Estimates for ideal, clean interfaces

## cubic NaF(100) covered by orthorhombic Ta5B6(010)
ML-predicted r2SCAN+rVV10 results
remark: this method failed a lab check: work of separation
work of separation: 0.82 J/m²

## Pnma Cr3C2(001) on P212121 BaGeO3(001)
ML-predicted r2SCAN+rVV10 results
remark: this method failed a lab check: work of separation
work of separation: 1.26 J/m²